| formula | space group | functional | valence spin splitting [meV] |
|---|---|---|---|
| monoclinic Mn₂SnI₈ | C2/m | ML-r2SCAN + SOC | 0.00 |